Approximate values from a learned model (not calculations):

| formula | theory | remark | result |
|---|---|---|---|
| interface of Zn0.5Mg0.5S0.5Se0.5 with GaSb0.9375As0.0625 grown on GaAs(001) | ML-HSE06 + spin-orbit coupling | this method failed a lab check | valence band offset of Zn0.5Mg0.5S0.5Se0.5 with respect to GaAs0.0625Sb0.9375 -2.5 eV |
| interface of Ga0.8125In0.1875N with Ga0.1875Al0.8125N grown on Al0.3125Ga0.6875N(0001) | ML-HSE06 + spin-orbit coupling | this method failed a lab check | valence band offset of In0.1875Ga0.8125N with respect to Al0.8125Ga0.1875N 0.8 eV |
| interface of Al0.0625Ga0.9375As0.5P0.5 with In0.625Al0.125Ga0.25As grown on GaAs(001) | ML-HSE06 + spin-orbit coupling | this method failed a lab check | valence band offset of Al0.0625Ga0.9375As0.5P0.5 with respect to In0.625Al0.125Ga0.25As -0.3 eV |
| interface of In0.25Al0.5625Ga0.1875As with In0.875Ga0.125As0.125P0.875 grown on GaSb(001) | ML-HSE06 + spin-orbit coupling | this method failed a lab check | valence band offset of In0.25Al0.5625Ga0.1875As with respect to In0.875Ga0.125As0.125P0.875 0.1 eV |